These calculated values have been blurred a little, so none is exact

When a defect pair of a copper interstitial defect and sulfur substituting for oxygen (Cu_i–S_O) in monoclinic hafnium oxide (space group P2_1/c, #14) is calculated with approximate HSE06 (remark: the host may rearrange around S_O–Cu_i(+8); S_O–Cu_i(+8) may not be converged; S_O–Cu_i(+7) may not be converged; the host may rearrange around S_O–Cu_i(+7); a level of S_O–Cu_i may be missing), the (8+/7+) defect level above the top of the valence band is 0.58 eV.

We ran approximate HSE06 on a defect pair of a nitrogen vacancy defect and silicon substituting for boron (Vac_N–Si_B) in hexagonal boron nitride and found that its (2+/1+) defect level above the top of the valence band is 0.88 eV.

We ran approximate HSE06 on a defect pair of germanium substituting for zirconium and chlorine substituting for oxygen (Ge_Zr–Cl_O) in monoclinic zirconia (space group P2_1/c, #14) (remark: Cl_O–Ge_Zr(+5) may not be converged; the host may rearrange around Cl_O–Ge_Zr(+5)) and found that its (5+/1+) defect level above the top of the valence band is 0.75 eV.

When F on O's site next to interstitial H in alpha-Al2O3 (space group R-3c) is calculated with approximate HSE06 (remark: a lower state of F_O–H_i(+3) may be missing), the (3+/2+) defect level above the top of the valence band is 0.12 eV.

When C on Ga's site next to a vacancy of N in wurtzite GaN (space group P63mc) is calculated with approximate HSE06 (remark: C_Ga–v_N can rearrange into a lower defect), the (1+/0) defect level above the top of the valence band is 3.22 eV.